Surrogate-model predictions

crystal, theory, remark, work of separation [J/m²]
rutile RuO2(110)/orthorhombic LiC(101), ML-predicted r²SCAN+rVV10, this method failed a lab check: work of separation, 1.37
Fm-3m LaH2(111) on P-3m1 ZrTe2(0001), ML-predicted r²SCAN+rVV10, -, 1.71
cubic PrB6(111)/α-BiNbO4(100), ML-predicted r²SCAN+rVV10, this method failed a lab check: work of separation, 1.26
cubic LuRh2(100)/cubic PbTe(100), ML-predicted r²SCAN+rVV10, this method failed a lab check: work of separation, 1.96
cubic HfW2(100)/cubic ZrRh3(100), ML-predicted r²SCAN+rVV10, -, 5.86
Ru(0001) in contact with LiNbO3(11−20), ML-predicted r²SCAN+rVV10, this method failed a lab check: a work of adhesion's change between two substrates, 1.52
tetragonal MgF2(110)/cubic RbI(110), ML-predicted r²SCAN+rVV10, -, 0.37
cubic ZrC(100)/InSe(0001) (P-6m2), ML-predicted r²SCAN+rVV10, this method failed a lab check: work of separation, 0.53